Estimates for ideal, clean interfaces

compound, functional, remark, result
Nb₃Ge (111) on a Ta (111) substrate, ML-predicted r2SCAN+rVV10, -, separation work 4.4 J/m²
KF (100) on a Si (110) substrate, ML-predicted r2SCAN+rVV10, -, separation work 0.48 J/m²
Mo₃Si (100) on a Th (110) substrate, ML-predicted r2SCAN+rVV10, -, separation work 3.36 J/m²
MgAg (100) on a Ta₅Ge₃ (110) substrate, ML-predicted r2SCAN+rVV10, -, separation work 2.52 J/m²
CaHBr (001) on a BaF₂ (111) substrate, ML-predicted r2SCAN+rVV10, -, separation work 0.25 J/m²
R-3m RbLaO2(0001) on P63/mmc CuScO2(10-10), ML-predicted r2SCAN+rVV10, -, separation work 0.3 J/m²
Ca (100) on a VNi₃ (001) substrate, ML-predicted r2SCAN+rVV10, -, separation work 2.37 J/m²
TiN (100) on a K₃Bi (10-11) substrate, ML-predicted r2SCAN+rVV10, this method failed a lab check: work of separation, separation work 0.43 J/m²
MoN (11-20) on a TlBr (110) substrate, ML-predicted r2SCAN+rVV10, this method failed a lab check: work of separation, separation work 1.2 J/m²
Ta₃AlC₂ (0001) on a CoSi₂ (110) substrate, ML-predicted r2SCAN+rVV10, -, separation work 4.97 J/m²
Pd (001)/sinoite-structured Si₂N₂O (110) interface, ML-predicted r2SCAN+rVV10, this method failed its lab check, ideal work of separation (W_sep) 1.99 J/m²
CoAl (110) on a BiInO₃ (110) substrate, ML-predicted r2SCAN+rVV10, this method failed a lab check: work of separation, separation work 1.54 J/m²